ML-DFT-HSE06 gives Ti10Pb4Sr11O35 (#1) a predicted E_gap of 2.99 eV.

an ML model of an optimally tuned hybrid with spin-orbit coupling predicts that Ga3AlN4 (Pm) has a predicted E_gap of 4.20 eV.

ML-r²SCAN+rVV10 with HSE06 band edges gives rutile-type GeO2(110) with an Au(001) overlayer an n-type Schottky barrier height of 0.50 eV.

ML-r²SCAN on a learned potential's paths predicts that vacancy-mediated Pt self-diffusion in PtBaRa (#166) (path: the easiest) has an E_m of 1.50 eV.